Estimated by a model fitted to DFT

Task: estimate the ML-predicted HSE06 result for F on O's site next to Mn on Al's site in α-Al2O3 (remark: shallow levels aren't counted).
Answer: location of ε(+2/+1) above the valence band edge 1.68 eV